compound; space group; case; theory; isotopically pure lattice thermal conductivity [W/(m K)]
ReV(PO4)2F2; #2; at 300 K; ML-r2SCAN+U; 5